## CsAcSnS4 (P2_1/m, No. 11)
ML-r2SCAN+rVV10 shifted to the HSE06 gap results
absorption threshold for vertical transitions at α = 1 μm⁻¹: 3.54 eV

## Li2MnRh3O8 (R-3m, No. 166)
ML-r2SCAN+U results
spin polarization at the Fermi level: 99 %

## Mg2In3Sb3O14 (R-3m, No. 166)
ML-HSE results
predicted direct band gap with SOC: 3.01 eV

## Ba2ZnOsN6 (Fm-3m, No. 225)
ML-r²SCAN results
L*: 66.1

## Cu2BeSiSe4 (I-4)
ML-DD-r2SCANH with spin-orbit coupling results
energy by which the lowest direct gap exceeds the band gap with the DD-r2SCANH functional: 0.008 eV

## LiBaCu4V3O13 (P2_1/m, No. 11)
ML-r2SCAN+U results
Young's modulus (Y): 100 GPa

## R-3 TiNb3O6(10-11) on top of Im-3 CoSb3(110)
ML-r2SCAN+rVV10 results
dipole-induced potential shift at the interface: -0.15 eV

## CuMoO4 (C2/m), (11-1) surface, from the bulk band edges
ML-HSE results
electron affinity (EA): 5.13 eV

## C8H14AuNO (P2_1, No. 4)
ML-r2SCAN + spin-orbit coupling results
spin-splitting energy ΔE (CB): 1.6 meV

## Zn(0001) on Ga2O3(0001) (corundum structure)
ML-r2SCAN+rVV10 results
remark: this method failed a lab check
adhesion energy Wad (capped at twice the metal's surface energy): 0.95 J m⁻²

## MgNi4O5 (P3m1, No. 156)
ML-r²SCAN results
phonon contribution to the static permittivity: 6.0

## Zn4PtAl5 (P4/mmm, No. 123)
ML-r²SCAN results
elastic modulus c33: 126 GPa